# Values estimated by a neural network for real and hypothetical materials (not simulated directly)

| compound | symmetry | case | method | remark | result |
|---|---|---|---|---|---|
| BaF₆GaIn | P3m1 | S_{F} center, growth conditions most conducive to defect formation | ML-r2SCAN with HSE06 band edges | further charges may be stable | formation energy with the Fermi level at midgap 1.49 eV |
| Gd₄Ge₃NiO₁₃ | Pbam | v_{O} center, growth conditions most conducive to defect formation | ML-r2SCAN with HSE06 band edges | further charges may be stable | formation energy with the Fermi level at midgap 1.28 eV |
| magnesium monosulfide | Fm3̄m | Ag_{Mg} center | an ML model of the study of a defect (r2SCAN, against HSE06's band edges, with one trapped carrier's self-interaction removed) | further charges may be stable | defect formation energy (DFE) with E_F at the center of the band gap, under defect-favoring growth conditions 0.30 eV |
| CrRb₅Te₃ | Pnma | v_{Te} center | an ML model of the study of a defect (r2SCAN+rVV10, against HSE06's band edges) | further charges may be stable | defect formation energy (DFE) with E_F at the center of the band gap, under defect-favoring growth conditions 1.43 eV |
| MgBaSe2 | Pnma | Ni on Se's site | an ML model of the study of a defect (r2SCAN+rVV10, against HSE06's band edges, with one trapped carrier's self-interaction removed) | further charges may be stable | defect formation energy (DFE) with E_F at the center of the band gap, under defect-favoring growth conditions 2.00 eV |
| Cd₃S₄Sr | P4̄3m | O_{S} center | an ML model of the study of a defect (r2SCAN+rVV10, against HSE06's band edges) | further charges may be stable | defect formation energy (DFE) with E_F at the center of the band gap, under defect-favoring growth conditions 0.82 eV |
| GaIn₃Sb₄ | P4̄3m | Hᵢ center | an ML model of the study of a defect (r2SCAN+rVV10, against HSE06's band edges) | further charges may be stable | defect formation energy (DFE) with E_F at the center of the band gap, under defect-favoring growth conditions 1.73 eV |
| BeS | F-43m | N on S's site | an ML model of the study of a defect (r2SCAN, against HSE06's band edges) | further charges may be stable | defect formation energy (DFE) with E_F at the center of the band gap, under defect-favoring growth conditions 1.13 eV |
| dizinc titanate | Pbca | Oᵢ center | an ML model of the study of a defect (r2SCAN, against HSE06's band edges) | further charges may be stable | defect formation energy (DFE) with E_F at the center of the band gap, under defect-favoring growth conditions 2.72 eV |
| Ta2FePtSn2 | I-42d | Na on Sn's site, in the growth that favours it most | ML-r2SCAN with HSE06 band edges | further charges may be stable | formation energy with the Fermi level at midgap 3.31 eV |
| GaHS₂ | Pna2₁ | Co_{Ga} center, growth conditions most conducive to defect formation | ML-r2SCAN+rVV10 with HSE06 band edges | further charges may be stable | formation energy with the Fermi level at midgap 0.51 eV |
| Ge11CN16 | Pm | Al on Ge's site | an ML model of the study of a defect (r2SCAN, against HSE06's band edges) | further charges may be stable | defect formation energy (DFE) with E_F at the center of the band gap, under defect-favoring growth conditions 0.39 eV |